- BaCaB5RhC5 [P4/mmm]: ML-r2SCAN incompressibility 154 GPa
- In₂Zn₂Y₃ [C2/m]: ML-r2SCAN Drude plasma frequency 3.16 eV